SrMnGe2O7 (P21/c), (001) surface, from the bulk band edges; ML-DFT-HSE06; E_vac − E_VBM 8.02 eV